Predictions of a model fitted to DFT for known or invented materials (not first-principles results):

When Ba in Ag at 700 K is calculated with ML-r²SCAN, the GB segregation free energy is -1.33 eV.

When the (110) surface of ScMgAuAl (F-43m) is calculated with ML-r²SCAN, the workfunction is 3.95 eV.

When P-3m1 Sb2Te(0001) on R-3 CaPtF6(01-12) is calculated with ML-r2SCAN+rVV10 (remark: this method failed a lab check), the work of separation is 0.26 J/m^2.

When F6O4STe2 (P2_12_12_1) is calculated with ML-HSE, the estimated VBM–CBM gap is 5.81 eV.

When AlGe9Pa4Tb8Zn2 (R-3m) is calculated with ML-r²SCAN (remark: 4f levels left out), the estimated VBM–CBM gap is 0.00 eV.

We ran ML-r²SCAN on Fr2AgF8 (P1) and found that its heat of formation is -1.65 eV/atom.

We ran ML-r2SCAN+rVV10 on amorphous Hf0.48Ga0.27Al0.25O1.42N0.21 (remark: a learned potential made the glass) and found that its mass density ρm is 7.22 g cm⁻³.

We ran ML-r²SCAN on K8YNp4Al3O24 (P1) (at 300 K) and found that its lattice thermal conductivity κ_pure of isotopically pure material is 1.63 W m-1 K-1.

When amorphous La2O3-Sc2O3-SiO2 (31.9 mol% SiO2 and 27.7 mol% Sc2O3, balance La2O3) is calculated with ML-r²SCAN (remark: a learned potential made the glass), the energy of formation per atom is -3.47 eV/atom.

We ran ML-r²SCAN on a crystalline Sc3Zr gate on amorphous HfSiO4, with 4.5 interfacial O atoms per nm² (remark: a learned potential made the glass) and found that its work of adhesion Wad for rigid separation is 2.90 J/m^2.

We ran ML-r2SCAN+U on MnNaO9Pr2Ti2 (P1) (remark: without LO-TO splitting) and found that its ω_max(Γ) is 776 cm-1.

We ran ML-r2SCAN with hybrid band edges on amorphous Ta0.6Al0.4Er1.2 on Ga2AsSb (remark: a learned potential made the glass; this method failed a lab check; 4f levels left out) and found that its electron tunneling barrier is 1.61 eV.

We ran ML-r2SCAN+D4 on the ordered BiSe0.5S2.5 (100) surface (Cmcm) and found that its VBM depth below vacuum is 5.63 eV.

We ran ML-r2SCAN+rVV10 on the Zr2PdSb6 bilayer (remark: this method failed a lab check) and found that its work of separation is 0.444 J/m^2.

When F-43m CdTe (110) contacted by P6/mmm YGa2 (10-11) is calculated with ML-r2SCAN+rVV10 with HSE06 band edges (remark: this method failed a lab check), the electron Schottky barrier is 0.10 eV.

We ran ML-r2SCAN with HSE06's shift on amorphous Ta2O5-BaO-SiO2-Al2O3 (36.1 mol% Ta2O5, 18.1 mol% SiO2 and 2.8 mol% Al2O3, balance BaO) (remark: a learned potential made the glass; this method failed a lab check) and found that its estimated optical band gap Eg from the Tauc plot is 5.10 eV.